Surrogate-model predictions

3C-SiC (F-43m), Be_{Si}-Ga_{Si} by ML-estimated hybrid DFT (HSE06) => binding energy (positive if they attract) (Be_Si(0) + Ga_Si(-1) → Be_Si–Ga_Si(-1)) 0.12 eV
ZrO2 (P21/c), Va_{Zr}-mediated Cd_{Zr} diffusion, monoclinic, q=-6 by ML-estimated DFT (r2SCAN) => migration barrier 2.24 eV
bixbyite In2O3 (Ia-3), Fe on In's site next to W on In's site by surrogate hybrid DFT (HSE06) (remark: shallow levels aren't counted) => transition level above valence band (+3/+2) 1.25 eV
2H-MoS2 (P63/mmc), O on S's site next to Zr on Mo's site by ML-hybrid DFT (HSE06) => binding energy (positive if they attract) (O_S(0) + Zr_Mo(-2) → O_S–Zr_Mo(-2)) 0.38 eV
InGaZnO4 (P2/m), pair made of a silicon substitutional on gallium and vanadium at an interstitial site, ordered alloy by ML-predicted hybrid DFT (HSE06) => binding energy (positive if they attract) (Si_Ga(+1) + vanadium_i(0) → Si_Ga–vanadium_i(+1)) 0.22 eV
Y3Al5O12 (Ia-3d), bromine interstitial migration, garnet, q=+3 by ML-DFT (r2SCAN) => migration barrier 1.49 eV
Si, Va_{Si}-mediated Sr_{Si} diffusion, q=+2 by ML-predicted DFT (r2SCAN) => migration barrier 2.58 eV
diamond-cubic Ge (Fd-3m), Sn on Ge's site next to Te on Ge's site by ML-estimated hybrid DFT (HSE06) => binding energy (positive if they attract) (between neutral defects) 0.06 eV
InP, Ga_{P}-Y_{In} by ML-hybrid DFT (HSE06) => binding energy (positive if they attract) (Ga_P(0) + Y_In(0) → Ga_P–Y_In(0)) 0.17 eV
zinc-blende GaP (F-43m), B on Ga's site next to interstitial Ni by ML-estimated hybrid DFT (HSE06) => binding energy (positive if they attract) (Fermi level at mid-gap) 0.27 eV
AlN, O_{N}-Fe_{i} by estimated hybrid DFT (HSE06) (remark: shallow levels aren't counted) => transition level above valence band (+2/+1) 2.47 eV
GaN, Ge_{Ga}-W_{Ga} by estimated hybrid DFT (HSE06) (remark: shallow levels aren't counted) => transition level above valence band (+1/0) 3.18 eV